Estimates, from a fitted model

For each compound: ML-estimated formation enthalpy [eV per atom]; ML-estimated shear modulus [GPa]
NaBrF4, -1.6 9.7
LaAu₀.₉₁₁₇K₀.₀₇₉₃Sb₂, -0.8 29.5
Li3Ga3Sb5W, -0.27 28.5
Fd3̄m YZr₂, -0.05 28.4
Ba₁₁S₅As₄, -1.8 19.3
GaNi2W, -0.20 55
Si₃Ni, -0.21 66
Sr(HO)₂, -2.0 19.6